Estimates for ideal, clean interfaces

| crystal | method | remark | W_sep [J/m2] |
|---|---|---|---|
| trigonal Se(10-10)/monoclinic Nb₂O₅(001) | ML-estimated r2SCAN+rVV10 | - | 0.27 |
| cubic Ta(110)/cubic C(110) | ML-estimated r2SCAN+rVV10 | this method failed a lab check: work of separation | 6.05 |
| rhombohedral Bi(0001)/monoclinic TiO(201) | ML-estimated r2SCAN+rVV10 | - | 1.44 |
| tetragonal AcOBr(001)/trigonal BaMg₂P₂(10-11) | ML-estimated r2SCAN+rVV10 | - | 0.23 |